Every entry in this file is a machine-learned estimate of what the listed functional would return, not a calculated or measured result. Some random noise has been added.

We report the surrogate HSE06 binding energy (neutral pair relative to its separate neutral parts, positive if bound) for the first-neighbour pair formed by the S-on-Ge substitution and the Nb_Ge substitutional defect in SiGe, ordered as zinc blende (the real alloy is random) as 0.96 eV.
What does surrogate HSE06 give for the defect-defect binding energy of Ge (Fd-3m) containing the Ba_Ge substitutional defect and an interstitial C atom as nearest neighbours (remark: all defects neutral)? 1.6 eV.
The vacancy-dopant cluster binding energy (amount by which the neutral cluster lies below all its isolated neutral parts) obtained with surrogate HSE06 for a vacant site bordered by one In and one Al in substitutional positions in germanium is 1.47 eV.
Note on one W atom in an interstitial position attached to a single BV defect in Ge: attachment energy (one extra neutral interstitial joining a neutral cluster, positive if bound) with surrogate HSE06 is 4.5 eV.
Surrogate HSE06 stepwise interstitial binding energy for the H interstitial trapped by a dopant-vacancy complex of composition Be3V in silicon (remark: all defects neutral): about 2.5 eV.
What does surrogate HSE06 give for the total binding energy of the CTe3V complex in germanium (remark: all defects neutral)? 7.5 eV.
If you need the interstitial-to-cluster binding energy for a single Hf interstitial added to the CV complex in Si (remark: all defects neutral), surrogate HSE06 gives about 5.0 eV.
